Surrogate-model predictions

1. polar orthorhombic HfO2, single N atom replacing O paired with one N atom in an interstitial position at nearest-neighbour distance: estimated HSE06 binding energy (positive if they attract) (N_O(0) + N_i(+2) → N_O–N_i(+2)) 2.02 eV
2. germanium, As_Ge-Sr_Ge complex: ML-HSE06 binding energy at E_F = the conduction band's bottom 1.15 eV
3. 4H-SiC (P63mc), F occupying one C site and an interstitial Li atom side by side: ML-estimated HSE06 binding energy (Fermi level at the valence band's top) -1.04 eV
4. α-Al2O3, extra Ni atom between lattice sites in the first coordination shell of Li on the Al sublattice: ML-HSE06 binding energy at E_F = the valence band's top 1.01 eV
5. monoclinic ZrO2 (P21/c), Ca on Zr's site next to interstitial Cl: estimated HSE06 binding energy (attraction positive) for Ca_Zr(-2) + Cl_i(0) → Ca_Zr–Cl_i(-2) 0.6 eV
6. zinc-blende ZnS, 1NN complex of Al occupying one Zn site with Zr at a site normally held by Zn: ML-predicted HSE06 complex binding energy with E_F at mid-gap -0.73 eV
7. fluorite CeO2, first-neighbour pair formed by Y occupying one Ce site and Ba at a site normally held by Ce: ML-HSE06 fixed-charge binding energy (q = -3) 0.01 eV
8. silicon, Mg on Si's site next to Pd on Si's site: ML-estimated HSE06 binding energy (positive if they attract) (Mg_Si(-1) + Pd_Si(0) → Mg_Si–Pd_Si(-1)) 1.65 eV
9. β-Ga2O3, C_O-K_Ga pair: ML-estimated HSE06 pair binding energy at total charge +2 3.73 eV
10. crystalline InGaZnO4, with Ga and Zn ordered in rows, Zr at a site normally held by Ga as a nearest neighbour of K occupying one In site: estimated HSE06 complex binding energy, K_In(+1) + Zr_Ga(+1) → K_In–Zr_Ga(+2) -0.08 eV
11. MgO (Fm-3m), Lu on Mg's site next to interstitial H: surrogate HSE06 binding energy (positive if they attract) (Lu_Mg(+1) + H_i(-1) → Lu_Mg–H_i(0)) 1.09 eV
12. tetragonal SrTiO3, 1NN complex of substitutional Mn on the Sr site with the Cd-on-Sr substitution: ML-HSE06 neutral binding energy -0.01 eV
13. wurtzite BeO (P63mc), one F atom in an interstitial position and one Cl atom in place of a host O atom side by side: ML-HSE06 energy lowering upon pairing, Cl_O(+1) + F_i(0) → Cl_O–F_i(+1) 1.05 eV
14. α-quartz SiO2, Li interstitial next to one Ca atom in place of a host Si atom: ML-predicted HSE06 energy gain upon Ca_Si(0) + Li_i(+1) → Ca_Si–Li_i(+1) 1.08 eV
15. bulk hexagonal BN, complex of Cd substituting for B and Zn at a B site: ML-predicted HSE06 binding energy for Cd_B(+1) + Zn_B(0) → Cd_B–Zn_B(+1) 0.88 eV
16. bixbyite In2O3 (Ia-3), Mn interstitial immediately neighbouring C on the O sublattice: ML-estimated HSE06 binding energy (Fermi level at mid-gap) -1.59 eV